Estimates, from a fitted model

# ML-estimated melting point [kelvins]; ML-estimated polycrystalline bulk modulus [gigapascals]; ML-estimated highest phonon frequency ω_max [cm⁻¹]; ML-estimated Debye temperature [kelvins]; ML-estimated formation enthalpy [eV per atom]
TcIr₃O₈ is 1600, 263, 814, 408, -0.99
Hg₆H₅SCl₁₁O₈ is 490, 23.1, 2097, 147, -0.78
Sr2O3 is 1700, 87, 678, 387, -2.53
Rb₀.₉₉Cs₁.₀₁TeBr₆ is 930, 13.5, 199, 122, -1.17
EuHgTiSe4 is 1200, 39.6, 292, 171, -1.24
KSm₃F₁₀ is 1400, 78, 483, 343, -4.22
Lu₅Zr₄Ga₁₄ is 1600, 96, 249, 321, -0.68
SnCl4 is 290, 8.1, 402, 135, -1.07
Ni₃Si₂Se₂ is 1100, 94, 408, 313, -0.42
SiMo is 2300, 224, 449, 598, -0.42
Ca5Ga3 is 1100, 33.5, 208, 260, -0.42
Ru2As2O7 is 1200, 125, 804, 413, -1.23
Ba₃P₄F₂₄ is 640, 36.1, 841, 285, -3.33
Na₀.₂₃Cs₀.₇₇Br is 850, 15.7, 119, 145, -2.05
Ce₀.₉₃Gd₀.₀₇O₂ is 2800, 203, 508, 446, -3.80
Mg₃Si₃V₆B₈ is 2000, 175, 742, 789, -0.53
Ag₂PdBr₄ is 630, 21.5, 238, 122, -0.48
LiY is 960, 29.7, 266, 256, 0.02
CeZn4 is 1200, 68, 213, 262, -0.33
Bi2Te5Se4 is 740, 32.2, 199, 149, -0.12
orthorhombic IF₃ [#36] is 350, 13.6, 607, 174, -1.32
NbSi is 2400, 196, 459, 528, -0.64
Rb₃SmCd₃Cl₁₂ is 770, 18.5, 290, 166, -1.92
AlCoCu₂ is 1300, 154, 333, 449, -0.21